Estimates, from a fitted model

For each compound: ML-estimated zero-frequency dielectric constant; ML-estimated formation enthalpy [eV/atom]; ML-estimated thermal conductivity [W/(m K)]; ML-estimated melting temperature [K]
As3 F11 Te1: 8.1 -2.01 0.85 410
Be1 S4 Tm2: 12.4 -2.00 2.61 1800
Al2 Cd3 O6: 11.4 -2.23 5.6 1700
La2 Ni1 O6 Sn1: 19.9 -2.79 3.03 2200
Br0.75Cl0.25 (No. 64): 4.40 -0.11 0.91 230
Cl3 La1 O9 (No. 14): 6.5 -0.78 1.74 590
Y1.5Sm0.5Mn2O7: 20.5 -2.89 2.98 2000
Sc0.95LaEr0.05O3: 28.2 -3.91 3.88 2600
K1 O7 Sr2 Ti2: 56 -3.24 2.08 1800
Y0.43Al0.57N: 17.8 -1.71 5.7 2200
Ba0.99Zn0.01BrI (Pnma): 9.1 -2.38 0.66 1000
Nd1 O6 P1 Ti1: 18.3 -3.26 2.87 1700
K2 O4 Zn3 (No. 15): 9.8 -1.71 3.66 1400
Ca3 Lu4 O23 Ti7: 91 -3.53 1.60 2000
Ti0.94Ca0.06O2: 55 -3.29 4.64 1900
Dy1 Nb1 O6 Ti1: 27.0 -3.36 2.21 2000